| crystal | symmetry | theory | estimated energy band gap [eV] |
|---|---|---|---|
| Y4P8N9 | I-43m | ML-DFT-r2SCAN | 0.0 |